crystal & symmetry & system & theory & remark & result \\
\hline
HfB$_{2}$(10-11) (P6/mmm) contact to SiO$_{2}$(001) (I-42d) & - & - & ML-r2SCAN+rVV10 with HSE06 band edges & this method failed a lab check & electron barrier height 3.12 eV \\
glassy Si–As–Sb–S (4 at.% Si, 87 at.% As, 3 at.% Sb and 6 at.% S) & - & - & ML-r2SCAN+D3 & a learned potential made the glass & formation energy 0.05 eV atom⁻¹ \\
olivine-type Ca$_{2}$SnS$_{4}$ & - & (012)-oriented surface & ML-r2SCAN+rVV10 & - & ionization potential 5.66 eV \\
Mn$_{2}$GaCrS$_{4}$ & P-3m1 & (10-12)-oriented surface & ML-r2SCAN meta-GGA & - & surface formation energy 0.54 J/m2 \\
film of crystalline Al$_{3}$W on a-Al$_{2}$O$_{3}$, with 4.5 interfacial O atoms per nm² & - & - & ML-r2SCAN meta-GGA & a learned potential made the glass & unrelaxed W$_{sep}$ 2.07 J/m2 \\
melt-quenched amorphous Fe–Ni–Co (56 at.% Fe, 32 at.% Ni and 12 at.% Co) & - & - & ML-r2SCAN meta-GGA & a learned potential made the glass & density ρ 8.17 g/cm³ \\
BeTe(001) with a PdSn overlayer & - & - & ML-r2SCAN with HSE06 band edges & this method failed a lab check & electron barrier height 1.86 eV \\
GeSiSe$_{3}$ & P-31m & (11-22)-oriented surface & ML-r2SCAN+rVV10 & - & work function φ 5.12 eV \\
film of largely disordered Ni$_{3}$Zr on a-ZrO$_{2}$ & - & - & ML-r2SCAN meta-GGA & a learned potential made the glass & unrelaxed W$_{sep}$ 3.69 J/m2 \\
Sc2HfMoO8 & Cmmm & (100) surface & ML-r2SCAN meta-GGA & - & surface formation energy 0.82 J/m2 \\
Sr$_{3}$CaPb$_{2}$O$_{6}$ & P-3m1 & - & ML-r2SCAN meta-GGA & - & electron effective mass m* 0.65 mₑ \\
monolayer Bi2Te3 on NbSe2 & - & - & ML-r2SCAN+rVV10 with HSE06 band edges & this method failed a lab check & electron barrier height 0.37 eV \\
Ti$_{2}$NiO$_{5}$ & Cmcm & (010)-oriented surface & ML-r2SCAN meta-GGA & - & surface formation energy 0.90 J/m2 \\
glassy Pb–Si (37 at.% Pb and 63 at.% Si) & - & - & ML-r2SCAN with HSE06's shift & a learned potential made the glass; this method failed a lab check & predicted optical gap E$_{opt}$ from Tauc extrapolation 0.88 eV \\
AmI$_{7}$ & P-42$_{1}$m & - & ML-r2SCAN meta-GGA & - & r2SCAN electronic dielectric constant 6.76 \\
C49 zirconium disilicide & - & (010)-oriented surface & ML-r2SCAN meta-GGA & - & surface formation energy 1.83 J/m2 \\
Ti$_{2}$PtO$_{4}$ & Fd-3m & (111)-oriented surface & ML-r2SCAN meta-GGA & - & ionization potential 4.75 eV \\
CoPdSi$_{4}$ & P4/mmm & - & ML-r2SCAN meta-GGA & - & ρ(300 K) 10.9 μΩ cm \\
Ca$_{4}$CuMn$_{2}$O$_{9}$ & P1 & - & ML-r2SCAN+U & - & m$_{h}$* 15.7 mₑ \\
Na$_{2}$Mg$_{3}$O$_{4}$ & I-43m & - & ML-HSE06 hybrid DFT & - & predicted bandgap energy 4.30 eV \\
Tl$_{2}$GdP$_{2}$S$_{7}$ & C2/m & at 300 kelvin & ML-r2SCAN+rVV10 & - & κ$_{lat}$ without phonon-isotope scattering 0.57 W m-1 K-1 \\
Ba$_{3}$YIr$_{2}$O$_{9}$ & P-3m1 & - & ML-r2SCAN meta-GGA & - & predicted bandgap energy 0.00 eV \\
BiTcSe$_{5}$ & P-1 & - & ML-r2SCAN+rVV10 & without LO-TO splitting & highest-frequency Γ mode without LO–TO splitting 294 1/cm \\
Si$_{13}$Se$_{2}$ & P-4m2 & - & ML-r2SCAN+rVV10 & - & bulk modulus 60 GPa \\